Values estimated by a neural network (not calculations):

BeP₂Zn₂ in #141 was studied in ML-HSE06, where its estimated energy gap equals 1.28 eV. Within ML-HSE06+D3, Ag₂KSe₄Ta in #121 is found to have an estimated energy gap of 1.79 eV. As₃NiPSnTe₃ in #9 was studied in ML-GW (G0W0@r2SCAN), where its estimated energy gap equals 0.54 eV. Within ML-HSE06, Pu2Mn2Au3 in I422 is found to have an estimated energy gap of 0.00 eV. LiRb₂S₄Sb in #70 was studied in ML-HSE06, where its estimated energy gap equals 3.23 eV. AgLa₂S₄Tl in #63 was studied in ML-HSE06 with spin-orbit coupling, where its estimated energy gap equals 2.17 eV. Within ML-HSEsol, Be2SSe in P-4m2 is found to have an estimated energy gap of 3.40 eV. C14H18CoN12O8 in P-1 was studied in ML-HSE06, where its estimated energy gap equals 3.58 eV. Within ML-HSE06, F₆H₁₈N₈O₆P₂S₂ in #166 is found to have an estimated energy gap of 6.15 eV. Within ML-GW (G0W0@r2SCAN), C₁₉H₁₅BrO₃ in #2 is found to have an estimated energy gap of 4.70 eV. Within ML-DD-RSH-CAM with spin-orbit coupling, BaCu₂GeS₄ in #23 is found to have an estimated energy gap of 2.51 eV. AmTl4TeS3 in P-1 was studied in ML-HSE06, where its estimated energy gap equals 0.08 eV.